Within ML-r2SCAN, CrGe<sub>2</sub> in P6<sub>2</sub>22 is found to have a reflectance at a wavelength of 550 nm of 57.9 %.

Within ML-DD-r²SCANH with spin-orbit coupling, SrZn<sub>2</sub>As<sub>2</sub> in P1 is found to have a DD-r2SCANH minimum direct gap minus fundamental gap of 0.014 eV.